However they are worded, all statements below give machine-learned estimates of the named method's results, not calculations or measurements. Some random noise has been added.

Density functional theory with estimated r2SCAN puts the energy of segregation (dopant at the optimal interface site minus dopant in the semiconductor) for an extra Au atom between lattice sites at an interface site in the NiSi2/Si(110) stack (remark: an idealized interface) at -1.38 eV.
The predicted relaxed separation work for the Pb(001)/NiSi(111) boundary decorated with 9.7e14 atoms/cm² of C (remark: not checked against measurements), using estimated r2SCAN, is 0.6 J/m².
The short answer is that the estimated r2SCAN relaxed work of adhesion for the In(101)/WSi2(001) junction incorporating N at 0.89 monolayer coverage (remark: not checked against measurements) is about 0.35 J/m².
The estimated HSE06 prediction for the binding energy E_b (neutral pair from neutral constituents, positive = bound) of a defect pair of barium replacing copper and interstitial nitrogen in cuprite Cu₂O is 1.94 eV.
The estimated HSE06 functional places the binding energy of the added interstitial for an extra Au atom between lattice sites trapped by a vacant site bordered by two N in substitutional positions in diamond-cubic Ge (Fd-3m) (remark: all defects neutral) at about 3.8 eV.
System: a cobalt–barium defect pair (Co_{Si}–Ba_{Si}) in Si-I; functional: estimated HSE06; binding energy (isolated defects minus complex) for neutral pair from neutral constituents: 1.4 eV.
For Ag(111) deposited over an amount of H equivalent to 1.14 ML on B-terminated TiB2(0001) (remark: this method has passed no lab check, and failed one on pairs that react), the relaxed interfacial work of separation expected from estimated r2SCAN+rVV10 is 0.5 J/m².
